cubic Ba2CrO6P (Fm-3m) was studied in ML-r2SCAN+U, where its Young's modulus E equals 260 GPa.